Estimates, from a fitted model

Columns: ML-estimated band-gap energy [eV]; ML-estimated thermal expansion coefficient [10⁻⁶/K]
Hf$_{3}$In$_{3}$As$_{3}$P$_{4}$: 0.53 8.5
AgAl$_{0.6}$Ga$_{0.4}$SeS (Cc, no. 9): 2.6 6.7
Bi$_{0.8}$Dy$_{0.2}$VO$_{4}$: 2.7 8.5
CuPtI$_{4}$O$_{2}$F$_{4}$: 1.2 21.2
Cd$_{0.99}$Hg$_{0.01}$I: 2.5 36.0
CdSe$_{0.1}$S$_{0.9}$: 2.3 4.1
Ba$_{0.7}$Sr$_{0.3}$BrI (Pnma, no. 62): 5.1 31.8
Sr3.996Eu0.004Ga14O25: 4.7 6.6
K$_{2}$Fe$_{2}$HgIrBr$_{14}$: 1.6 26.8
CdAl$_{4}$Sb$_{4}$Se: 1.6 5.0
AgSm(PS3)2 (P-1): 2.4 13.8
Fe1.84Cr0.16O3: 2.1 9.4
Li$_{6}$Se$_{3}$C$_{2}$S$_{3}$: 3.0 24.5
Na$_{5}$Ga$_{2}$Te$_{6}$: 1.8 25.6
Cd$_{2}$AgBiS$_{4}$ (I$\bar{4}$2m, no. 121): 1.5 11.4
Hf$_{2}$WCl$_{14}$: 3.1 26.1
ZrTl$_{4}$Te$_{4}$: 0.9 18.0
Ag$_{2}$In$_{2}$SnS$_{6}$: 1.7 12.3
KV(CuS$_{2}$)$_{2}$: 1.5 19.2
K$_{2}$SiAg$_{3}$Bi$_{3}$O$_{9}$: 2.5 15.6
CdSc2S2.97Se1.03: 2.1 8.3
Li3MoO4F: 4.8 20.5
SmInMg$_{2}$Se$_{5}$: 2.1 11.9
Y$_{2}$SiTiO$_{7}$: 3.8 6.8